Q: What does ML-r²SCAN give for YPO3 in R3m, #160?
A: The highest lattice vibrational frequency is 996 cm⁻¹.

Task: estimate the ML-r²SCAN result for Zn4Cu4Ca3 in C2/m, #12.
Answer: ε2 at 0.5 eV excluding the intraband (Drude) term 104

Q: What does ML-r²SCAN give for PdMo8Al2Nb2Zr6 in P42/nnm, #134?
A: The bulk modulus (K) is 171 GPa.

Q: What does ML-r²SCAN give for CaIr2GeZn in P-3m1, #164?
A: The elastic stiffness constant C13 is 86 GPa.